Within ML-r2SCAN+rVV10, trigonal SnSe₂ (0001) grown on bcc Nb (110) (remark: this method failed a lab check) is found to have a work of separation of 3.26 J/m².